Neural-network predictions for materials that may not exist (not calculations):

amorphous Si25.3La5.5Ti3.4O65.8; ML-r²SCAN+rVV10 (remark: a learned potential made the glass); density (d) 3.11 g/cc
C7H6N4S3 (space group P21); ML-r2SCAN; ε_s 4.81
Ag(111) on SnO2(101) (rutile structure); ML-r²SCAN+rVV10 (remark: this method failed a lab check); work of separation W_sep 1.28 J m-2
SrZn (111) (space group Cmcm); ML-r2SCAN; γ_surf 0.53 J m-2
Ta(110)/CaCO3(10−14) interface; ML-r²SCAN+rVV10 with HSE06 band edges; Schottky barrier to the conduction band 2.81 eV
GaHfSe3 (space group P-3m1), paired Ga-on-Hf and Hf-on-Ga antisites, charge: 0; ML-r²SCAN+rVV10; energy required to interchange two atoms on nearby lattice sites 1.79 eV
Mg4TiTa3N8 (space group R-3m); ML-r2SCAN; predicted VBM–CBM gap 0.00 eV
Ta6PdPo (space group Cmcm); ML-r2SCAN; predicted VBM–CBM gap 0.00 eV
ZnAl2SiAs4 (space group I-42m), Zn vacancy defect; ML-r²SCAN with HSE06 band edges (remark: further charges may be stable); transition level ε(0/−1) measured from the VBM 0.28 eV
Ba3TiO5 (space group P4/nmm), temperature: 300; ML-r2SCAN; κ_L (avg., isotopically pure, 300 K, r2SCAN-BTE) 1.51 W m-1 K-1
BaSbO(BO3) (space group Imm2); ML-r2SCAN; m_h* 2.14 m_e
BaSr3Sn2 (space group Pmc21); ML-r2SCAN; ε_s 25.2
Cd5Ga10Te8Se12 (space group I-4); ML-r2SCAN; κ_L (avg., isotopically pure, 300 K, r2SCAN-BTE) 2.86 W m-1 K-1
LiTaO3(11-20) on SnO2(110); ML-r²SCAN+rVV10 with HSE06 band edges; valence band discontinuity ΔE_v (positive if higher in the film) -0.43 eV
La4Mg8H7F21 (space group P41212), at 300 K; ML-r2SCAN; lattice thermal conductivity without isotope scattering 2.95 W m-1 K-1
LaPdPtAl (11-20) (space group R3m); an ML model of the study of adsorption in HSE06+D4 (starting from r²SCAN's structures); ΔE_ads(OH) at the HSE06-D4 level -1.90 eV
bilayer Pb2Bi2S5; ML-r²SCAN+rVV10 (remark: this method failed a lab check); ideal work of separation 0.286 J m-2
Cs3NbFeCoN4 (space group P-1); ML-r2SCAN; predicted VBM–CBM gap 0.63 eV
Rb3Sr2NpO6 (40-1) (space group C2/m); ML-r2SCAN; E_vac − E_VBM 1.89 eV
amorphous Ga20Ge9Se71; ML-r²SCAN+rVV10 (remark: a learned potential made the glass); density (d) 4.44 g/cc
Na3WO4(OLi)2 (space group Fdd2); ML-r2SCAN (remark: without LO-TO splitting); top zone-centre optical mode 881 1/cm
Cu(111)/YF3(001) interface; ML-r²SCAN+rVV10 with HSE06 band edges; Schottky barrier to the conduction band 4.50 eV
Tb3Se2 (space group R-3m); ML-r²SCAN+rVV10; formation enthalpy -1.68 eV per atom
LuSbBr3 (space group P-3), Br_{i} migration, ion charge: -1, path: the easiest; ML-HSE06 on a learned potential's paths; diffusion barrier 0.48 eV